Thanks — so TiVCo has an ML-estimated elastic constant C12 of 110 GPa, right?

Bear in mind that ordered Mg0.5Hg0.5I2 has an ML-estimated C12 of 22 gigapascals.